| Crystal | Space group | Theory | Result |
|---|---|---|---|
| Ni3Bi4IrO12 (nickel bismuth iridium oxide) | R-3 | ML-r2SCAN | electronic dielectric constant 11 |
| Li2Zr12O25 (lithium zirconium oxide) | P1 | ML-HSE06 | electronic dielectric constant 4.2 |
| ordered In0.5Ga0.5F2 | Cc | ML-r2SCAN | ε∞ (r2SCAN) 3.4 |
| Sr2Be(CO3)3 | P31c | ML-r2SCAN | ε∞ (r2SCAN) 2.6 |
| K2CaBr4 (potassium calcium bromide) | I4/mmm | ML-r2SCAN | ε∞ (r2SCAN) 2.6 |
| Ag2 Be1 S4 Si1 | I-4 | ML-r2SCAN | electronic dielectric constant 5.9 |
| Li2AgTaTe4 (lithium silver tantalum telluride) | P-42m | ML-r2SCAN | ε∞ (r2SCAN) 4.8 |
| Cd1 Ga1 Sb1 Se1 | R3m | ML-HSE06 | electronic dielectric constant 9 |
| Ba17 Hf7 O37 Ru1 Sn2 | P-1 | ML-r2SCAN | electronic dielectric constant 4.4 |
| ZnNiTaO4 | C2/m | ML-r2SCAN+U and HSE06 | electronic dielectric constant 4.7 |
| H2 O10 Sm2 Ti3 | I4/mmm | ML-HSE06 | electronic dielectric constant 4.3 |
| Cs1 Ga2 N1 O9 Y2 | R-3 | ML-r2SCAN | ε∞ (r2SCAN) 3.2 |
| KGdSiTe4 | P21 | ML-r2SCAN | ε∞ (r2SCAN) 6.5 |
| RbNdO2 (rubidium neodymium oxide) | I4_1/amd | ML-HSE06 | electronic dielectric constant 3.4 |
| RbNbN2 (rubidium niobium nitride) | R3m | ML-HSE06 | electronic dielectric constant 6.4 |
| MoO3 | P4/ncc | ML-r2SCAN+U | electronic dielectric constant 5.4 |
| Ca3 Ge3 In3 Li5 Se13 | P-6m2 | ML-r2SCAN | electronic dielectric constant 8 |
| La2SnI2 (lanthanum tin iodide) | Ccc2 | ML-r2SCAN and r2SCAN+rVV10 | electronic dielectric constant 12 |
| As2 Ba2 Na2 S6 Se2 Si1 | P2_1/c | ML-r2SCAN and r2SCAN+rVV10 | electronic dielectric constant 4.9 |
| Ca2 H2 La2 O8 Si1 | I-42m | ML-HSE06 | electronic dielectric constant 3.3 |
| Sr7LaSb8Cl7O18 | P21 | ML-r2SCANh | electronic dielectric constant 3.7 |
| Be9Cd4Hg3Br32 | R-3m | ML-HSE06 | electronic dielectric constant 3.3 |
| C10H22O2 | P2_1/c | ML-r2SCAN | ε∞ (r2SCAN) 2.3 |
| CsInS2 (cesium indium sulfide) | C2/c | ML-HSE06 | electronic dielectric constant 3.9 |
| Na3 O1 Sb1 | Cm | ML-HSE06 | electronic dielectric constant 5.4 |
| Mg4Be3Si3O12S | P-43n | ML-HSE06 | electronic dielectric constant 2.6 |
| SrHfWO6 | P-31c | ML-r2SCAN | electronic dielectric constant 3.9 |
| gadolinium cuprate | Cmce | ML-HSE06 | electronic dielectric constant 4.7 |
| NaNiAgS2 (sodium nickel silver sulfide) | P-1 | ML-HSE06 | electronic dielectric constant 6.6 |
| As1 Ba2 Ca1 Sb1 | P3m1 | ML-r2SCAN and r2SCAN+rVV10 | electronic dielectric constant 7.3 |
| Fe11 Hf2 Mg2 O32 Sb4 | P1 | ML-r2SCAN+U and HSE06 | electronic dielectric constant 4.6 |
| Cd3 S2 Se1 | P2/c | ML-r2SCAN | ε∞ (r2SCAN) 6.7 |